Rough figures, taken from calculations and perturbed at random

When Ag migration by the vacancy mechanism in Ru (space group P63/mmc) (hcp, on Ru's site, paired with a vacancy of Ru) is calculated with approximate r²SCAN, the migration barrier in all three dimensions is 2.31 eV.

When diffusion of interstitial zinc in cubic CdTe (space group F-43m) (zinc-blende, charge state +2) is calculated with approximate r²SCAN, the migration barrier in all three dimensions is 0.45 eV.

We ran approximate r²SCAN on diffusion of interstitial germanium in cubic GaP (space group F-43m) (zinc-blende, charge state +2) and found that its migration barrier in all three dimensions is 0.8 eV.

When diffusion of interstitial tungsten in hexagonal GaN (space group P6_3mc) (wurtzite, charge state +3, unpaired electrons: 1) is calculated with approximate r²SCAN, the barrier to migration along the (0 0 1) plane is 1.78 eV.

We ran approximate r²SCAN on diffusion of interstitial ruthenium in hexagonal ZnO (space group P6_3mc) (wurtzite, charge state +3, unpaired electrons: 1) (remark: The search reached its limit of time before it had tried every likely hop, so a lower path is likelier than usual) and found that its migration barrier in all three dimensions is 1.72 eV.

When diffusion of interstitial gallium in cubic Ge (space group Fd-3m) (diamond-cubic, charge state +1) is calculated with approximate r²SCAN, the migration barrier in all three dimensions is 0.91 eV.

When diffusion of interstitial bromine in orthorhombic HfO2 (space group Pca2_1) (polar orthorhombic, charge state +1) is calculated with approximate HSE, the [1 0 0] migration barrier is 1.25 eV.

We ran approximate r²SCAN on migration of the Nb_Ni–V_Ni pair in cubic NiSi2 (space group Fm-3m) (fluorite-type) (remark: The r2SCAN search in 96 sites also met a path whose top is at only about 2.6 eV) and found that its migration barrier in all three dimensions is 3.53 eV.

We ran approximate r²SCAN on diffusion of interstitial platinum in cubic GaSb (space group F-43m) (zinc-blende, charge state 0) and found that its migration barrier in all three dimensions is 0.46 eV.

When migration of the Sn_Si–V_Si pair in hexagonal SiC (space group P6_3mc) (4H, charge state -2, unpaired electrons: 2) is calculated with approximate r²SCAN, the barrier to migration along the (0 0 1) plane is 2.79 eV.

When Br migration by the interstitial mechanism in InGaZnO4 (space group P2/m) (ordered crystalline, charge +1) is calculated with approximate r²SCAN, the [0 1 0] migration barrier is 0.94 eV.

When diffusion of interstitial beryllium in cubic ZnSe (space group F-43m) (zinc-blende, charge state +2) is calculated with approximate HSE, the migration barrier in all three dimensions is 0.74 eV.